* Mo$_{2}$S$_{2}$O [No. 164]: ML-r2SCAN estimated E$_{g}$ 0.13 eV
* FeScO$_{3}$ [No. 62]: ML-HSE06 high-frequency dielectric constant ε$_{∞}$ 5.27